Note: every value here is a machine-learned estimate of the named method's result; none was calculated or measured. Some random noise has been added.

We consider a Sb atom occupying a B lattice site complexed with a H interstitial defect (Sb_B–Hᵢ) in cubic boron arsenide (#216), for which the ML-estimated hybrid DFT (HSE06) pairing energy for neutral defects (isolated defects minus complex) is 0.30 eV.
Property: relaxed adhesion energy (work per area to split the interface, minimized over which surface keeps the impurity); system: Hf-ended SrHfO3 (101) covered first with S at a coverage of 2.00 ML and then with La (001) (remark: not checked against measurements); ML-estimated DFT (r2SCAN) value: 0.61 J/m2.
Q: What is the ML-estimated r2SCAN+rVV10 relaxed adhesion energy (work per area to split the interface, minimized over which surface keeps the impurity) for a film of Au (111) on TiSi (001) with H at a coverage of 0.29 ML at the interface (remark: this method has passed no lab check, and failed one on pairs that react)? A: 2.4 J/m2.
As for the complex formed by the Ag interstitial and a vacant O site in zirconium silicate (I4₁/amd), the pair binding energy (energy released on pairing) for neutral defects with ML-estimated hybrid DFT (HSE06) comes out at about 3.7 eV.
If you need the pairing energy (isolated defects minus complex) for neutral defects for the H-Pt pair (H_i–Pt_i) in HfSiO4 (I4_1/amd, No. 141), ML-estimated hybrid DFT (HSE06) gives 2.1 eV.
Turning to one Ag atom in an interstitial position at an interface site in the Yb/SiGe (001) stack (remark: an idealized interface), the ML-estimated DFT (r2SCAN) segregation energy (energy change on moving the dopant from inside the semiconductor to its most stable interface site) amounts to -3.62 eV.
[ML-estimated DFT (r2SCAN)] The relaxed interfacial work of separation for WSi2 (001) coated with Al3Sc (111), with Zr at an areal density of 9.7 nm^-2 at the boundary (remark: not checked against measurements) is 2.81 J/m2.
With the ML-estimated hybrid DFT (HSE06) functional, the pairing energy (neutral defects, positive if bound) for Na on Si's site next to P on Si's site in zinc-blende SiGe (F-43m, an ordered alloy) works out to 1.55 eV.
At the ML-estimated DFT (r2SCAN) level, the segregation energy (best interface site versus semiconductor bulk, negative values favour pile-up) for substitutional Ga on the Si site at the buried interface of NbAu2-covered Si (111) (remark: an idealized interface) is -0.9 eV.
With ML-estimated DFT (r2SCAN), the work of adhesion (energy per area to part the interface into relaxed surfaces, leaving the impurity where the energy is lower) for HfSiO4 (101) coated with Cu (111), with Cl at a dose of 8.0e14 cm^-2 at the boundary (remark: not checked against measurements) is about 0.09 J/m2.
Modelling the calcium–nitrogen complex (Ca(Al)–N(i)) in AlAs with ML-estimated hybrid DFT (HSE06), one finds that the binding energy for neutral pair from neutral constituents (energy released on pairing) is 1.0 eV.
